| formula | symmetry | theory | F_vib(50 K) [meV per atom] |
|---|---|---|---|
| YPaS4 | C2/m, #12 | ML-r2SCAN+rVV10 | 35.6 |
| Ca4NiPd3O10 | P-31m, #162 | ML-DFT-r2SCAN | 60.8 |
| BaTa2O6 | C2/m | ML-DFT-r2SCAN | 64.8 |
| TlCuCdSiS4 | P31, #144 | ML-DFT-r2SCAN | 35.8 |
| Ca2PF | I41/amd, #141 | ML-DFT-r2SCAN | 38.7 |
| BaSrCaAs2 | Cmc21, #36 | ML-r2SCAN+rVV10 | 21.7 |
| Cs2K4TeO6 | Pmm2, #25 | ML-DFT-r2SCAN | 43.1 |
| Th3TlW3C5 | P63/mmc, #194 | ML-DFT-r2SCAN | 54.3 |
| MnGaPoO6 | C2/c, #15 | ML-r2SCAN+U | 67.8 |
| Sm2MnFeSe4Br2O12 | P-1, #2 | ML-r2SCAN+U | 58.0 |
| SrVPo3 | Pnma, #62 | ML-r2SCAN+U | 15.1 |
| ordered In0.5Al0.5 | Cmcm, #63 | ML-DFT-r2SCAN | 23.0 |
| HoAl3B32Sb2 | Imma | ML-DFT-r2SCAN | 115.4 |
| TbB3O6 | Pbcn | ML-DFT-r2SCAN | 114.2 |
| MoSeO | P-6m2 | ML-r2SCAN+rVV10 | 56.2 |
| LaAgOPo | P4/nmm, #129 | ML-DFT-r2SCAN | 26.1 |
| Rb2Mg3Te4 | Ibam, #72 | ML-DFT-r2SCAN | 21.2 |
| B4Sb3As | P-43m, #215 | ML-r2SCAN+rVV10 | 71.1 |
| chromium dinitride (CrN2) | P-6m2, #187 | ML-DFT-r2SCAN | 112.1 |
| ScGeNbO6 | P312, #149 | ML-DFT-r2SCAN | 72.9 |
| AuScHfO5 | P21, #4 | ML-DFT-r2SCAN | 65.6 |
| KNa2YGe6O15 | Imma, #74 | ML-DFT-r2SCAN | 71.2 |
| CeHfSiHS2 | P213, #198 | ML-DFT-r2SCAN | 60.6 |
| cesium metatitanate (Cs2TiO3) | Cmce, #64 | ML-DFT-r2SCAN | 47.4 |